Within an ML model of a dielectric-dependent hybrid+SOC, the interface of PbTi₀.₂₅Hf₀.₇₅O₃ with LaLu₀.₂₅Sc₀.₇₅O₃ on Ba₀.₅Sr₀.₅TiO₃(001) (remark: this method failed a lab check) is found to have a valence band offset ΔEv (positive if lower in the second layer) of 0.58 eV.

Within an ML model of a dielectric-dependent hybrid+SOC, the interface of SrHfO₃ with LaScO₃ on SrZrO₃(001) (remark: this method failed a lab check) is found to have a valence band offset ΔEv (positive if lower in the second layer) of -0.52 eV.

the interface of β-Ga₁.₇₅In₀.₂₅O₃ with β-AlGa₀.₇₅In₀.₂₅O₃ on β-Ga₂O₃(010) was studied in an ML model of a dielectric-dependent hybrid+SOC (remark: this method failed a lab check), where its valence band offset ΔEv (positive if lower in the second layer) equals 0.04 eV.

the interface of LaGaO₃ with NaNbO₃ on SrTiO₃(001) was studied in an ML model of a dielectric-dependent hybrid+SOC (remark: this method failed a lab check), where its valence band offset ΔEv (positive if lower in the second layer) equals 0.01 eV.

Within an ML model of a dielectric-dependent hybrid+SOC, the interface of Ba₀.₅Sr₀.₅Hf₀.₂₅Ti₀.₇₅O₃ with PbHf₀.₂₅Zr₀.₇₅O₃ on BaSnO₃(001) (remark: this method failed a lab check) is found to have a valence band offset ΔEv (positive if lower in the second layer) of -0.55 eV.

Within an ML model of a dielectric-dependent hybrid+SOC, the interface of BiYO₃ with LaInO₃ on PbSn₀.₇₅Ti₀.₂₅O₃(001) (remark: this method failed a lab check) is found to have a valence band offset ΔEv (positive if lower in the second layer) of 0.89 eV.

Sr0.5Pb0.5HfO3/Ba0.5Pb0.5HfO3 on SrHf0.25Ti0.75O3(001) was studied in an ML model of a dielectric-dependent hybrid+SOC (remark: this method failed a lab check), where its valence band offset ΔEv (positive if lower in the second layer) equals 0.34 eV.

Within an ML model of a dielectric-dependent hybrid+SOC, the interface of PbHfO₃ with KNbO₃ on Ba₀.₅Pb₀.₅Hf₀.₅Ti₀.₅O₃(001) (remark: this method failed a lab check) is found to have a valence band offset ΔEv (positive if lower in the second layer) of 0.58 eV.

Within an ML model of a dielectric-dependent hybrid+SOC, the interface of La₀.₅Bi₀.₅Ga₀.₅In₀.₅O₃ with Ba₀.₅Pb₀.₅Zr₀.₅Sn₀.₅O₃ on AgTaO₃(001) (remark: this method failed a lab check) is found to have a valence band offset ΔEv (positive if lower in the second layer) of 0.37 eV.

the interface of β-Ga₁.₇₅Al₀.₂₅O₃ with β-Al₁.₂₅In₀.₂₅Ga₀.₅O₃ on β-In₀.₂₅Ga₁.₇₅O₃(010) was studied in an ML model of a dielectric-dependent hybrid+SOC (remark: this method failed a lab check), where its valence band offset ΔEv (positive if lower in the second layer) equals 0.19 eV.

Within an ML model of a dielectric-dependent hybrid+SOC, β-Al0.75In0.25GaO3/β-Al0.75Ga1.25O3 on β-Al0.25Ga1.75O3(001) (remark: this method failed a lab check) is found to have a valence band offset ΔEv (positive if lower in the second layer) of 0.03 eV.

Within an ML model of a dielectric-dependent hybrid+SOC, the interface of BiScO₃ with PbSn₀.₇₅Zr₀.₂₅O₃ on KTaO₃(001) (remark: this method failed a lab check) is found to have a valence band offset ΔEv (positive if lower in the second layer) of 0.23 eV.

Within an ML model of a dielectric-dependent hybrid+SOC, the interface of Bi₀.₅Y₀.₅ScO₃ with AgTaO₃ on KTaO₃(001) (remark: this method failed a lab check) is found to have a valence band offset ΔEv (positive if lower in the second layer) of 0.31 eV.

the interface of BaTiO₃ with SrHfO₃ on Ba₀.₅Pb₀.₅SnO₃(001) was studied in an ML model of a dielectric-dependent hybrid+SOC (remark: this method failed a lab check), where its valence band offset ΔEv (positive if lower in the second layer) equals 0.86 eV.

Within an ML model of a dielectric-dependent hybrid+SOC, the interface of NaSbO₃ with PbTi₀.₇₅Hf₀.₂₅O₃ on LaAl₀.₇₅Ga₀.₂₅O₃(001) (remark: this method failed a lab check) is found to have a valence band offset ΔEv (positive if lower in the second layer) of -2.17 eV.

Within an ML model of a dielectric-dependent hybrid+SOC, the interface of β-In₀.₅Al₁.₅O₃ with β-Al₀.₅In₀.₂₅Ga₁.₂₅O₃ on β-Ga₂O₃(010) (remark: this method failed a lab check) is found to have a valence band offset ΔEv (positive if lower in the second layer) of -0.33 eV.

Within an ML model of a dielectric-dependent hybrid+SOC, the interface of Sr₀.₅Ba₀.₅ZrO₃ with CaZrO₃ on NdScO₃(001) (remark: this method failed a lab check) is found to have a valence band offset ΔEv (positive if lower in the second layer) of -0.03 eV.

PbZr0.75Ti0.25O3/PbZrO3 on NaSbO3(001) was studied in an ML model of a dielectric-dependent hybrid+SOC (remark: this method failed a lab check), where its valence band offset ΔEv (positive if lower in the second layer) equals 0.12 eV.

the interface of CaSnO₃ with Ca₀.₅Ba₀.₅SnO₃ on AgNbO₃(001) was studied in an ML model of a dielectric-dependent hybrid+SOC (remark: this method failed a lab check), where its valence band offset ΔEv (positive if lower in the second layer) equals -0.06 eV.

the interface of PbSn₀.₂₅Zr₀.₇₅O₃ with K₀.₅Ag₀.₅Ta₀.₅Nb₀.₅O₃ on NdScO₃(001) was studied in an ML model of a dielectric-dependent hybrid+SOC (remark: this method failed a lab check), where its valence band offset ΔEv (positive if lower in the second layer) equals 0.50 eV.

the interface of KNbO₃ with K₀.₅Ag₀.₅Ta₀.₂₅Nb₀.₇₅O₃ on BaTiO₃(001) was studied in an ML model of a dielectric-dependent hybrid+SOC (remark: this method failed a lab check), where its valence band offset ΔEv (positive if lower in the second layer) equals -0.22 eV.

the interface of La₀.₅Y₀.₅Al₀.₂₅Ga₀.₇₅O₃ with Bi₀.₅La₀.₅ScO₃ on LSAT(001) was studied in an ML model of a dielectric-dependent hybrid+SOC (remark: this method failed a lab check), where its valence band offset ΔEv (positive if lower in the second layer) equals -1.17 eV.

the interface of β-Ga₀.₅Al₁.₅O₃ with β-In₀.₅Al₁.₅O₃ on β-AlGaO₃(001) was studied in an ML model of a dielectric-dependent hybrid+SOC (remark: this method failed a lab check), where its valence band offset ΔEv (positive if lower in the second layer) equals -0.16 eV.

Within an ML model of a dielectric-dependent hybrid+SOC, the interface of PbGe₀.₇₅Hf₀.₂₅O₃ with BaTi₀.₅Hf₀.₅O₃ on SrTiO₃(001) (remark: this method failed a lab check) is found to have a valence band offset ΔEv (positive if lower in the second layer) of 0.90 eV.

the interface of β-Al₁.₂₅In₀.₂₅Ga₀.₅O₃ with β-Ga₀.₅Al₁.₅O₃ on β-Ga₂O₃(010) was studied in an ML model of a dielectric-dependent hybrid+SOC (remark: this method failed a lab check), where its valence band offset ΔEv (positive if lower in the second layer) equals -0.02 eV.

the interface of LaScO₃ with Y₀.₅La₀.₅ScO₃ on Y₀.₅Bi₀.₅Ga₀.₇₅Lu₀.₂₅O₃(001) was studied in an ML model of a dielectric-dependent hybrid+SOC (remark: this method failed a lab check), where its valence band offset ΔEv (positive if lower in the second layer) equals 0.01 eV.

BiAl0.5Sc0.5O3/BaTiO3 on SrTiO3(001) was studied in an ML model of a dielectric-dependent hybrid+SOC (remark: this method failed a lab check), where its valence band offset ΔEv (positive if lower in the second layer) equals 0.59 eV.

Within an ML model of a dielectric-dependent hybrid+SOC, PbHf0.25Ge0.75O3/Sr0.5Pb0.5ZrO3 on SrTiO3(001) (remark: this method failed a lab check) is found to have a valence band offset ΔEv (positive if lower in the second layer) of -0.26 eV.

Within an ML model of a dielectric-dependent hybrid+SOC, the interface of β-Ga₁.₇₅Al₀.₂₅O₃ with β-In₀.₅Al₀.₅GaO₃ on β-Al₁.₂₅In₀.₂₅Ga₀.₅O₃(001) (remark: this method failed a lab check) is found to have a valence band offset ΔEv (positive if lower in the second layer) of -0.28 eV.

Within an ML model of a dielectric-dependent hybrid+SOC, β-Al1.5Ga0.5O3/β-In0.25Ga1.75O3 on β-Ga2O3(010) (remark: this method failed a lab check) is found to have a valence band offset ΔEv (positive if lower in the second layer) of -0.08 eV.

Within an ML model of a dielectric-dependent hybrid+SOC, the interface of AgNbO₃ with CaTiO₃ on LSAT(001) (remark: this method failed a lab check) is found to have a valence band offset ΔEv (positive if lower in the second layer) of 1.03 eV.

the interface of β-Al₀.₅In₀.₂₅Ga₁.₂₅O₃ with β-Ga₁.₅Al₀.₅O₃ on β-Al₁.₅In₀.₅O₃(2̄01) was studied in an ML model of a dielectric-dependent hybrid+SOC (remark: this method failed a lab check), where its valence band offset ΔEv (positive if lower in the second layer) equals 0.16 eV.